Provenance: each value below was estimated by a machine-learned model emulating the named method, and none was calculated or measured. Some random noise has been added.

In the ML-HSE06 description of Cr occupying one Ge site adjacent to a single S atom replacing Ge in SiGe, ordered as zinc blende (the real alloy is random), the defect binding energy (pair and separate parts all uncharged, positive means bound) is about 1.53 eV.
The predicted binding energy (cost of moving the two defects far apart, all species neutral) for O on the As sublattice as a nearest neighbour of Be on the Al sublattice in zinc-blende AlAs, using ML-HSE06, is 2.2 eV.
Density functional theory with ML-HSE06 puts the binding energy (neutral pair relative to its separate neutral parts, positive if bound) for interstitial Co directly beside the Pd_i defect in wurtzite ZnO at 2.26 eV.
The dopant segregation energy for the Ta interstitial at the boundary between Si(001) and a film of Y5Ge3 (remark: an idealized interface), according to ML-r2SCAN, is -1.8 eV.
Next is one Mg atom in place of a host Si atom in the interfacial region of TiSb (relaxed from COD 1531830)/Si(001) (remark: an idealized interface), where ML-r2SCAN puts the interface segregation energy (referenced to the dopant inside the semiconductor, negative if the best interface site attracts it) at -2.5 eV.
For the defect in germanium made by adding an extra O atom between lattice sites to the dopant-decorated vacancy N4V, the trap binding energy (last interstitial only, all species neutral, positive if trapped) expected from ML-HSE06 is about 1.5 eV.
ML-r2SCAN predicts the relaxed work of separation for an interface holding H at 6.3 atoms per nm² between Cr(110) and bixbyite-type Y2O3(110) (remark: not checked against measurements) to be 1.1 J/m2.
Within ML-HSE06, the neutral-pair binding energy (positive when the pair is more stable than its separate neutral parts) for H at a site normally held by Ge immediately neighbouring a substitutional W atom in Ge comes to 1.9 eV.
